Machine-learning estimates, not calculations

At the ML-estimated r2SCAN+rVV10 level, hexagonal CdS (11-20) covered by Te<sub>3</sub>SeO<sub>8</sub> (001) shows a W<sub>sep</sub> of 0.23 J m-2.

According to ML-estimated r2SCAN+rVV10, Co<sub>2</sub>AlSi<sub>2</sub> (0001) covered by NbSe<sub>2</sub> (0001) has a W<sub>sep</sub> of 0.85 J m-2.

According to ML-estimated r2SCAN+rVV10, Ba<sub>3</sub>Nb<sub>2</sub>O<sub>8</sub> (0001) covered by Ni<sub>3</sub>Se<sub>2</sub> (10-11) (remark: this method failed a lab check: work of separation) has a W<sub>sep</sub> of 0.35 J m-2.

According to ML-estimated r2SCAN+rVV10, MgAg (111) covered by TiO (20-1) has a W<sub>sep</sub> of 1.62 J m-2.

At the ML-estimated r2SCAN+rVV10 level, R-3m SrSn2As2(0001) on P42/mnm MoO2(101) shows a W<sub>sep</sub> of 0.86 J m-2.

At the ML-estimated r2SCAN+rVV10 level, hexagonal CdSe (11-20) covered by PdGa (110) (remark: this method failed a lab check: work of separation) shows a W<sub>sep</sub> of 0.95 J m-2.

At the ML-estimated r2SCAN+rVV10 level, Cmcm CaPtO3(110) on C2/m In2Ge2O7(010) shows a W<sub>sep</sub> of 1.59 J m-2.

According to ML-estimated r2SCAN+rVV10, BaH<sub>2</sub> (100) covered by TaRu (111) (remark: this method failed a lab check: work of separation) has a W<sub>sep</sub> of 2.54 J m-2.

At the ML-estimated r2SCAN+rVV10 level, Ag (100) covered by HoRh (110) shows a W<sub>sep</sub> of 2.38 J m-2.

According to ML-estimated r2SCAN+rVV10, CaCd<sub>2</sub>Sb<sub>2</sub> (0001) covered by SiGe (110) has a W<sub>sep</sub> of 1.06 J m-2.

At the ML-estimated r2SCAN+rVV10 level, MoP (10-11) covered by Ni<sub>3</sub>Si (111) shows a W<sub>sep</sub> of 4.04 J m-2.

At the ML-estimated r2SCAN+rVV10 level, SrH<sub>2</sub> (011) covered by ThOTe (001) shows a W<sub>sep</sub> of 0.33 J m-2.

According to ML-estimated r2SCAN+rVV10, ScNi<sub>2</sub> (111) covered by BaNbO<sub>3</sub> (100) has a W<sub>sep</sub> of 2.61 J m-2.

At the ML-estimated r2SCAN+rVV10 level, Mo (110) covered by WP<sub>2</sub> (010) shows a W<sub>sep</sub> of 3.36 J m-2.

According to ML-estimated r2SCAN+rVV10, AlSb (100) covered by NdTe (100) (remark: this method failed a lab check: work of separation) has a W<sub>sep</sub> of 1.3 J m-2.

According to ML-estimated r2SCAN+rVV10, MgWO<sub>4</sub> (010) covered by Mo<sub>2</sub>N (001) (remark: this method failed a lab check: work of separation) has a W<sub>sep</sub> of 1.11 J m-2.

At the ML-estimated r2SCAN+rVV10 level, Ru<sub>5</sub>Si<sub>3</sub> (100) covered by Nb (111) shows a W<sub>sep</sub> of 5.45 J m-2.

At the ML-estimated r2SCAN+rVV10 level, R-3m Bi2Te2S(0001) on Pbca ZnSb(001) shows a W<sub>sep</sub> of 0.25 J m-2.

At the ML-estimated r2SCAN+rVV10 level, P-31m Li2ZrF6(10-10) on I4/mmm Sr4P2O(101) shows a W<sub>sep</sub> of 0.52 J m-2.

At the ML-estimated r2SCAN+rVV10 level, Co<sub>2</sub>B (101) covered by V<sub>3</sub>Si (100) shows a W<sub>sep</sub> of 4.65 J m-2.

According to ML-estimated r2SCAN+rVV10, ZnCr<sub>2</sub>O<sub>4</sub> (100) covered by hexagonal YSi<sub>2</sub> (10-10) (remark: this method failed a lab check: work of separation) has a W<sub>sep</sub> of 2.09 J m-2.

According to ML-estimated r2SCAN+rVV10, RuIn<sub>3</sub> (001) covered by FeNi (001) (remark: this method failed a lab check: work of separation) has a W<sub>sep</sub> of 2.39 J m-2.

At the ML-estimated r2SCAN+rVV10 level, rhombohedral InSe (0001) covered by A15 W (111) (remark: this method failed a lab check: work of separation) shows a W<sub>sep</sub> of 2.26 J m-2.

According to ML-estimated r2SCAN+rVV10, TlBiS<sub>2</sub> (0001) covered by VTc (111) (remark: this method failed a lab check: work of separation) has a W<sub>sep</sub> of 1.65 J m-2.